compound  space group  system  method  remark  result
MgGeO₃ (magnesium metagermanate)  No. 61  Li_{Mg} defect  ML-hybrid DFT (HSE06)  further charges may be stable  E(1-/0) - E_VBM 1.11 eV
amorphous Ge–Si–Y–O (16.6 at.% Ge, 13.6 at.% Si, 3.7 at.% Y and 66 at.% O)  -  -  ML-r²SCAN with HSE06's shift  a learned potential made the glass; this method failed a lab check  estimated Tauc optical gap 5.32 eV
Sm3In5Ge7Rh4  I-4  -  ML-DFT (r2SCAN)  -  resistivity ρ at 300 K 95 μΩ·cm
monoclinic Co₂Al₉(101)/tetragonal SnO₂(100) stack, lattice match 2  -  -  ML-r²SCAN+rVV10  this method failed a lab check  ideal work of separation 3.00 J m-2
hexagonal La(0001)/hexagonal PbI₂(0001) [4H polytype] interface  -  -  ML-r²SCAN+rVV10 with HSE06 band edges  this method failed a lab check  Schottky barrier to the conduction band 0.31 eV
Li₈PbO₆ (octalithium plumbate)  No. 148  Hᵢ defect, Δμ at the growth limit of lowest defect ΔHf  ML-r²SCAN with HSE06 band edges  further charges may be stable  defect formation energy E^f for a mid-gap Fermi level 0.67 eV
(12-31)-oriented ScWMoN₄ surface  No. 150  -  ML-DFT (r2SCAN)  -  surface energy 1.98 J m-2
TiZn₃/GaAs(001) Schottky junction  -  -  ML-DFT (r2SCAN)  -  interfacial energy 0.55 J m-2